These calculated values have been blurred a little, so none is exact

When migration of interstitial C in HfO2 (space group Pca21) (polar orthorhombic, charge +4) is calculated with approximate HSE06, the migration barrier (along [0 0 1]) is 0.52 eV.
We ran approximate HSE06 on substitutional Ga on the Si site immediately neighbouring one N atom in place of a host O atom in α-quartz SiO2 and found that its transition level for 0/-1 relative to the VBM is 2.64 eV.
We ran approximate HSE06 on a single Ge atom replacing Ga in the first coordination shell of one Mg atom in place of a host Ga atom in wurtzite GaN and found that its binding energy (positive if they attract) (Fermi level at the conduction band's bottom) is 0.74 eV.
When Au occupying one Si site in the first coordination shell of one O atom in an interstitial position in diamond cubic Si is calculated with approximate HSE06, the charge-conserving binding energy for Au_Si(-1) + O_i(0) → Au_Si–O_i(-1) is 0.36 eV.